Approximate values: calculated results with some random noise added.

Density functional theory with approximate HSE puts the metastable ε(+/0) − Ev for In substituting for Ga adjacent to H at an interstitial site in zinc-blende AsGa at 1.51 eV.
This section concerns Ge substituting for In adjacent to N substituting for O in c-In2O3 (remark: the host may rearrange around Ge_In–N_O(+5); Ge_In–N_O(+5) may not be converged), whose metastable ε(5+/4+) − Ev in approximate HSE is 0.86 eV.
The approximate HSE result for the metastable ε(4+/3+) − Ev of N substituting for O adjacent to Si substituting for Ge in rutile GeO2 (P4_2/mnm, No. 136) (remark: N_O–Si_Ge(+4) has rearranged away from the named sites) is about 0.5 eV.
What does approximate HSE give for the metastable ε(2-/3-) − Ev of Ta substituting for Hf adjacent to Y substituting for Zr in ordered Hf0.5Zr0.5O2 (Pc, No. 7, an ordered alloy) (remark: some electrons of Ta_Hf–Y_Zr(-3) may be the host's own)? 4.96 eV.
Here the metastable ε(2-/3-) − Ev for N substituting for O adjacent to an Al vacancy in rhombohedral AlLaO3 is given by approximate r²SCAN as 1.1 eV.
The approximate HSE metastable ε(0/-) − Ev for an O vacancy adjacent to H at an interstitial site in hexagonal La2O3 (remark: the atom fills the vacancy) is about 5.21 eV.
In approximate r²SCAN, the metastable ε(3+/2+) − Ev associated with C substituting for N adjacent to Y substituting for Al in wurtzite AlN is 0.3 eV.
As for N on O's site next to Y on Zr's site in HfZrO4 (Pc, an ordered alloy), the metastable ε(-/2-) − Ev with approximate HSE comes out at about 2.35 eV.
Q: What is the approximate r²SCAN metastable ε(4+/3+) − Ev for B substituting for Al adjacent to C substituting for N in w-AlN (remark: B_Al–C_N(+3) has rearranged away from the named sites)? A: about -0.33 eV.
The approximate HSE result for the metastable ε(+/0) − Ev of Sr substituting for Hf adjacent to Ta substituting for Hf in HfO2 (Pca2_1, No. 29) (remark: the host may rearrange around Sr_Hf–Ta_Hf(+1)) is 1.10 eV.
The value we adopt for the approximate HSE metastable ε(3+/2+) − Ev of a substitutional Bi atom adjacent to a native Si interstitial in diamond cubic Si is 0.52 eV.
We consider Ga substituting for Sn adjacent to Y substituting for Sn in α-OSn (P4/nmm, No. 129), for which the approximate r²SCAN metastable ε(+/0) − Ev is about 0.7 eV.
We consider C substituting for O adjacent to an O vacancy in ordered Hf0.5Zr0.5O2 (Pc, No. 7, an ordered alloy), for which the approximate HSE metastable ε(+/0) − Ev is about 2.8 eV.
The metastable ε(-/2-) − Ev that approximate r²SCAN assigns to F substituting for O adjacent to Nb substituting for Hf in monoclinic HfO2 is 4.94 eV.
With exchange and correlation described by approximate r²SCAN, the metastable ε(+/0) − Ev for antisite O on the N sublattice in sinoite (N2OSi2) is 3.6 eV.
Note on B substituting for C adjacent to a native C interstitial in 4H-CSi (remark: B_C–C_i(+1) has rearranged away from the named sites): metastable ε(+/0) − Ev with approximate HSE is 2.97 eV.
